- Rb2AmO3 in C2/m: ML-r2SCAN wavelength (dip in reflectance) 566 nm
- trigonal ThCu2P2(0001) on top of trigonal calcium iodide (0001), coincidence cell 2: ML-r2SCAN+rVV10 interface dipole 0.6 eV
- Sr4SnP4 in P42/nmc: ML-r2SCAN+rVV10 shifted to the HSE06 gap refractive index at 589 nm (along c) 3.3
- Ca2Sn3 in Immm: ML-r2SCAN+rVV10 interband ε2 (3 eV) 12
- Ca24AlGa2F18 in Pmm2: ML-r2SCAN interband ε2 (2 eV) 5.5
- SnRh3Al2 in P-3m1: ML-r2SCAN elastic constant (C12) 161 GPa
- Ca2La6Zn3As4O24 in Ima2, at 300 K: ML-r2SCAN median speed (heat carriers) 2.9 km/s
- Y2Mg3Ti3Tl3Ga6 in Pm: ML-r2SCAN colour CIELAB (L*) 79
- Al2HfSn in Fm-3m: ML-r2SCAN widest phonon gap 17 cm-1
- RbHgAsO4 in I-4: ML-r2SCAN shifted to the HSE06 gap birefringence at long wavelengths 0.07
- CsW3Br3F4 in P-31c: ML-r2SCAN+U+rVV10 vibrational free energy (600 K) -166 meV/atom
- Au6CuAg in R-3: ML-r2SCAN longitudinal sound speed 3.2 km/s
- Ni3VAs8 in R-3: ML-r2SCAN interband ε2 (1 eV) 28
- SrPd2GaAl in P4/nmm, neutral Ga vacancy defect: ML-r2SCAN change of the net moment by a vacancy 0.00 μB
- Zr4Sc5Ti10In2Si4Ge2 in P4mm: ML-r2SCAN resistivity times mean free path 28 ×10⁻¹⁶ Ω m²
- Y(IO3)3 in P21/m: ML-HSE06 refractive index 1.9